Estimated by a model fitted to DFT

| Formula | Symmetry | System | Functional | Remark | Result |
|---|---|---|---|---|---|
| diamond cubic Si | Fd-3m | Pd on Si's site next to interstitial Cu | estimated HSE | - | pair binding energy for neutral defects (positive means attraction) 1.05 eV |
| cassiterite (SnO2) | - | substitutional N impurity at the O site complexed with a substitutional Ca impurity at the Sn site | surrogate HSE | - | pair binding energy for n-type limit, EF = Ec (positive means attraction) -0.5 eV |
| baddeleyite (ZrO2) | - | H interstitial defect complexed with a C interstitial defect | ML-HSE | - | pair binding energy for (C_i-H_i)^{+1} formed from C_i^{0} + H_i^{+1} (positive means attraction) 0.84 eV |
| wurtzite AlN | P63mc | Ga on Al's site next to Sr on Al's site | surrogate HSE | - | pair binding energy for (Ga_Al-Sr_Al)^{+1} formed from Ga_Al^{0} + Sr_Al^{+1} (positive means attraction) 0.08 eV |
| wurtzite BeO | P63mc | Ag on Be's site next to F on O's site | ML-HSE | - | pair binding energy for neutral defects (positive means attraction) 7.32 eV |
| hexagonal La2O3 | P-3m1 | substitutional S impurity at the O site complexed with a substitutional Al impurity at the La site | ML-predicted HSE | - | pair binding energy for (Al_La-S_O)^{+8} formed from Al_La^{0} + S_O^{+8} (positive means attraction) 1.87 eV |
| bulk 2H-WS2 | - | interstitial Pd diffusion, doubly positive | ML-predicted r²SCAN | - | migration barrier 1.04 eV |
| zircon-type HfSiO4 | - | vacancy-assisted diffusion of substitutional P on O sites, net charge 0 | estimated HSE | - | migration barrier 3.28 eV |
| 4H-SiC | - | interstitial Ni diffusion, singly positive | ML-r²SCAN | - | migration barrier 1.69 eV |
| monoclinic Ga2O3 | - | O self-interstitial complexed with a substitutional Cu impurity at the Ga site | ML-predicted HSE | shallow levels aren't counted | E(0/+1) - E_VBM 1.24 eV |
| zinc-blende InP | F-43m | I on P's site next to Se on P's site | ML-HSE | - | pair binding energy for EF = Ev + Eg/2 (positive means attraction) -0.57 eV |
| monoclinic HfO2 | P21/c | Li interstitial defect complexed with a substitutional Si impurity at the O site | ML-HSE | - | pair binding energy for n-type limit, EF = Ec (positive means attraction) 0.37 eV |
| GaN | - | substitutional Ti impurity at the Ga site complexed with a substitutional B impurity at the Ga site | ML-HSE | shallow levels aren't counted | E(0/+1) - E_VBM 2.8 eV |
| alpha-quartz GeO2 | P3121 | F on O's site next to In on Ge's site | ML-predicted HSE | - | pair binding energy for neutral defects (positive means attraction) 5.12 eV |
| cubic Sc2O3 | Ia-3 | C on Sc's site next to Sc on O's site | ML-predicted HSE | - | pair binding energy for (C_Sc-Sc_O)^{-4} formed from C_Sc^{-3} + Sc_O^{-1} (positive means attraction) 4.27 eV |
| theta-Al2O3 | - | substitutional Ga impurity at the Al site complexed with a substitutional Cd impurity at the Al site | ML-HSE | shallow levels aren't counted | E(0/+1) - E_VBM 0.41 eV |